Estimated by a model fitted to DFT

1. Pd4Se(001)/LaCu2(0001) junction: ML-estimated r²SCAN+rVV10 work of separation (WoS) 3.74 J/m2